ML-r²SCAN+rVV10 with HSE06 band edges gives Pd (100) (Fm-3m)/CaGeN2 (001) (I-42d) (remark: this method failed a lab check) a p-SBH of 1.31 eV.

ML-r²SCAN+rVV10 with HSE06 band edges gives Co (111) (Fm-3m)/SiO2 (101) (I-42d) (remark: this method failed a lab check) a p-SBH of 4.57 eV.

ML-r²SCAN+rVV10 with HSE06 band edges gives Immm V3B4(001) on Fm-3m PbSe(100) (remark: this method failed a lab check) a p-SBH of 0.48 eV.

ML-r²SCAN+rVV10 with HSE06 band edges gives V2GaC (0001) (P63/mmc)/RuSi (100) (P213) (remark: this method failed a lab check) a p-SBH of 0.29 eV.

ML-r²SCAN+rVV10 with HSE06 band edges gives Cu2SnTe3 (010) (Imm2)/MgTa2O6 (101) (P42/mnm) (remark: this method failed a lab check) a p-SBH of 3.34 eV.

ML-r²SCAN+rVV10 with HSE06 band edges gives Pm-3m ZrRu(110) on I-42d AgGaSe2(101) (remark: this method failed a lab check) a p-SBH of 1.16 eV.

ML-r²SCAN+rVV10 with HSE06 band edges gives MoTe2 (001) (P21/m)/GeS (001) (Pnma) (remark: this method failed a lab check) a p-SBH of 0.38 eV.

ML-r²SCAN+rVV10 with HSE06 band edges predicts that Ni3Sn4 (20-1) (C2/m)/K3Bi (0001) (P63/mmc) (remark: this method failed a lab check) has a p-SBH of 0.50 eV.

ML-r²SCAN+rVV10 with HSE06 band edges predicts that CoGe2 (110) (Cmce)/HfS2 (0001) (P-3m1) (remark: this method failed a lab check) has a p-SBH of 1.53 eV.

ML-r²SCAN+rVV10 with HSE06 band edges gives P63/mmc Ti2GaC(0001) on Pnma SnSe(100) (remark: this method failed a lab check) a p-SBH of 0.94 eV.

ML-r²SCAN+rVV10 with HSE06 band edges gives Pm-3n W(110) on P-3m1 Pr2O2S(0001), fit 3 (remark: this method failed a lab check; 4f levels left out) a p-SBH of 2.86 eV.

ML-r²SCAN+rVV10 with HSE06 band edges predicts that HfN (100) (Fm-3m)/BaTiC3O9 (11-20) (P-6c2) (remark: this method failed a lab check) has a p-SBH of 3.68 eV.

ML-r²SCAN+rVV10 with HSE06 band edges predicts that ZrRh3 (100) (Pm-3m)/MoS2 (0001) (P63/mmc) (remark: this method failed a lab check) has a p-SBH of 0.81 eV.

ML-r²SCAN+rVV10 with HSE06 band edges gives P63/mmc Ti(0001) on P63/mmc BaAgSb(0001) (remark: this method failed a lab check) a p-SBH of -0.40 eV.

ML-r²SCAN+rVV10 with HSE06 band edges predicts that NbAs (001) (I41md)/AcCl3 (10-10) (P63/m) (remark: this method failed a lab check) has a p-SBH of 4.66 eV.

ML-r²SCAN+rVV10 with HSE06 band edges gives Ti2AlC (0001) (P63/mmc)/BaAl2O4 (10-10) (P6322), coincidence cell 2 (remark: this method failed a lab check) a p-SBH of 4.72 eV.

ML-r²SCAN+rVV10 with HSE06 band edges gives TaB2 (10-11) (P6/mmm)/HgCdTe2 (112) (P-4m2) [zincblende (110)] (remark: this method failed a lab check) a p-SBH of 0.79 eV.

ML-r²SCAN+rVV10 with HSE06 band edges gives TaRu (111) (P4/mmm)/Sb2S3 (100) (Pnma) (remark: this method failed a lab check) a p-SBH of 0.97 eV.

ML-r²SCAN+rVV10 with HSE06 band edges gives Ac (111) (Fm-3m)/Si3N4 (0001) (P63/m) (remark: this method failed a lab check) a p-SBH of 2.36 eV.

ML-r²SCAN+rVV10 with HSE06 band edges predicts that Ag (110) (Fm-3m)/Bi2Se3O10 (100) (C2/c) (remark: this method failed a lab check) has a p-SBH of 3.75 eV.

ML-r²SCAN+rVV10 with HSE06 band edges gives Sr3SnO (110) (Pm-3m)/NaHoS2 (10-14) (R-3m) (remark: this method failed a lab check; 4f levels left out) a p-SBH of 3.05 eV.

ML-r²SCAN+rVV10 with HSE06 band edges predicts that Hf2Si (001) (I4/mcm)/FeAs2 (101) (Pnnm) (remark: this method failed a lab check) has a p-SBH of 0.66 eV.

ML-r²SCAN+rVV10 with HSE06 band edges predicts that Nb (110) (Im-3m)/PbClF (001) (P4/nmm) (remark: this method failed a lab check) has a p-SBH of 3.42 eV.

ML-r²SCAN+rVV10 with HSE06 band edges gives Pm-3m TiRu(110) on Cmcm Ta3N5(110) (remark: this method failed a lab check) a p-SBH of 2.03 eV.

ML-r²SCAN+rVV10 with HSE06 band edges gives WN (0001) (P-6m2)/ScAlCO (01-12) (R-3m) (remark: this method failed a lab check) a p-SBH of 0.45 eV.

ML-r²SCAN+rVV10 with HSE06 band edges predicts that Ta3S2 (010) (Aem2)/PbZrO3 (001) (Pbam) (remark: this method failed a lab check) has a p-SBH of 1.22 eV.

ML-r²SCAN+rVV10 with HSE06 band edges predicts that Ta2Ni (211) (I4/mcm)/InN (11-20) (P63mc) (remark: this method failed a lab check) has a p-SBH of 1.53 eV.

ML-r²SCAN+rVV10 with HSE06 band edges gives Pnma Ni3B(010) on R-3m Sn4As2Bi7(0001) (remark: this method failed a lab check) a p-SBH of 0.29 eV.

ML-r²SCAN+rVV10 with HSE06 band edges predicts that TiTc (100) (Pm-3m)/ZnGe (100) (P213) (remark: this method failed a lab check) has a p-SBH of 0.38 eV.

ML-r²SCAN+rVV10 with HSE06 band edges gives SrAg5 (10-10) (P6/mmm)/CaSO4 (001) (Cmcm) (remark: this method failed a lab check) a p-SBH of 5.50 eV.

ML-r²SCAN+rVV10 with HSE06 band edges predicts that Pm-3m Ba3SnO(100) on I4mm BaSrTi2O6(100) [perovskite (110)] (remark: this method failed a lab check) has a p-SBH of 3.23 eV.

ML-r²SCAN+rVV10 with HSE06 band edges predicts that Pnnm NiSb2(110) on R-3m Bi2Te3(0001) (remark: this method failed a lab check) has a p-SBH of 0.80 eV.